amorphous SiO2/HfO2 with an oxide layer of 75% Sc and 25% Li | ML-r2SCAN (remark: a learned potential made the glass; this method failed a lab check; the HfO2 is largely crystalline) | threshold voltage shift -0.406 V
ZnAsS (Pnma), point defect V_Zn⁰, Zn-rich | ML-r2SCAN | formation energy E_f 2.23 eV
V3Fe2Na3O12 (Ia-3d) | ML-r2SCAN+U | B_0 94 GPa
Ru2Sm3Ge4 (C2/m) | ML-r2SCAN | formation energy per atom -0.80 eV atom⁻¹
C (P63/mmc), dilute Rh solute | ML-r2SCAN+rVV10 | heat of solution with respect to the pure elemental solute 5.53 eV
AgK2Sb (Cmcm), point defect Te_Sb, in the growth that favours it most | ML-r2SCAN+rVV10 with HSE06 band edges (remark: further charges may be stable) | energy of defect formation with the Fermi level at the gap centre 0.83 eV
CuCoCaB2 (I-4m2) | ML-r2SCAN | free-carrier plasma frequency 3.56 eV
Sn15Cd12Mg4Br (1 1 0) (I-43m) | ML-r2SCAN | E_surf 0.40 J/m2